Estimates, from a fitted model

Columns: ML-estimated band gap [eV]; ML-estimated thermal conductivity k [W/(cm K)]; ML-estimated polycrystalline bulk modulus [GPa]
GePRu: 0.8 0.090 169
C₃Ga₅N: 1.6 0.076 143
PH₅CI₀.₅₂Br₂.₄₈N₂: 3.0 0.0125 10.7
Cs₆IrS₂₆Si₉Zn₃: 2.7 0.0093 23.9
MnV₀.₂P₃.₈O₁₁: 3.3 0.0320 47.8
CrCu₃O₃: 1.9 0.0201 115
H₇LaMg₂Pt: 1.4 0.0309 64
CaAlBO3F2: 8.1 0.0433 97
HfS1.82Te0.18: 1.1 0.0358 38.7
In₃₂Rh₆S₂₁: 1.3 0.0298 59
SrLiB₂.₉₄Al₀.₀₆S₆: 3.4 0.0162 25.0
HgSe₄SiSr (space group Ama2, #40): 2.6 0.0054 37.8
Bi₂Te₀.₈₉Se₂.₁₁: 0.23 0.0099 41.9
Li₀.₇₅Na₀.₂₅MgN: 3.1 0.0498 92
Cu₁.₁Ag₀.₉ZnSnS₄: 1.6 0.0170 63
Eu0.915Gd0.915Ta15O32: 0.45 0.0309 174
RuSi₂.₂₅As₀.₇₅P₃: 1.2 0.077 136
B₃GeLiS₇ (space group Pna2₁, #33): 3.0 0.0345 30.7
Ho₂S₁₁Te₄: 1.5 0.0113 27.7
Te₃Yb₂: 0.9 0.0116 48.1
Pr0.02Sr0.98MnO3: 2.4 0.0328 134
CuO₃Pd: 1.1 0.085 137
Ca₅O₆Pb: 4.0 0.0326 106